Calculated results with some random noise added

## zinc-blende GaAs (F-43m), Zn at a site normally held by Ga as a nearest neighbour of the Cu-on-Ga substitution
approximate HSE06 results
binding energy (positive if they attract) (Cu_Ga(0) + Zn_Ga(-1) + h⁺ → Cu_Ga–Zn_Ga(0)): -0.26 eV

## monoclinic HfO2 (P21/c), interstitial O paired with interstitial O
approximate HSE06 results
remark: O_i–O_i(0) is lower with its parts further apart
transition level below conduction band (0/-2): 3.18 eV

## wurtzite GaN, complex of a germanium atom occupying a gallium site and an extra, interstitial fluorine atom
approximate HSE06 results
remark: F_i can rearrange into a lower defect
energy released by the reaction Ge_Ga(+1) + F_i(-1) → Ge_Ga–F_i(0): 0.01 eV

## monoclinic ZrO2 (P21/c), silicon replacing a zirconium atom next to a hydrogen interstitial
approximate HSE06 results
binding energy (Fermi level at mid-gap): 0.67 eV

## GeO2 (P3121), Sn migration by the interstitial mechanism, α-quartz, charge +2
approximate r2SCAN results
migration barrier (along [0 0 1]): 0.22 eV

## silicon, Ga_Si-Ga_Si complex
approximate HSE06 results
binding energy evaluated at the valence band's top: 0.66 eV

## zinc-blende SiGe, B at a site normally held by Si and C on the Si sublattice side by side, an ordered alloy
approximate HSE06 results
remark: B_Si–C_Si(-1) can rearrange into a lower defect; B_Si(-1) can rearrange into a lower defect; C_Si(0) can rearrange into a lower defect
fixed-charge binding energy (q = -1): -0.31 eV

## bixbyite In2O3, Al occupying one In site in the first coordination shell of Mg occupying one In site
approximate HSE06 results
remark: the host may rearrange around Al_In–Mg_In(+2); the host may rearrange around Mg_In(+1)
binding energy associated with Al_In(+1) + Mg_In(+1) → Al_In–Mg_In(+2): 0.14 eV

## Hf0.5Zr0.5O2 in hafnia's polar orthorhombic form, with Hf and Zr in alternate (001) planes, Al_Hf-Y_Hf complex
approximate HSE06 results
remark: the host may rearrange around Al_Hf–Y_Hf(0)
distance of the 0/-2 level below the conduction band: 3.71 eV

## ZnSe (F-43m), interstitial antimony diffusion, zinc-blende, charge +3
approximate HSE06 results
migration enthalpy (in all three dimensions): 0.02 eV

## alpha-Al2O3 (R-3c), C in place of one O atom paired with a vacancy on the O site
approximate HSE06 results
binding energy associated with C_O(-1) + v_O(+1) → C_O–v_O(0): 1.35 eV

## 4H-SiC (P63mc), N_C-O_C pair
approximate HSE06 results
binding energy of the -1 complex: 0.49 eV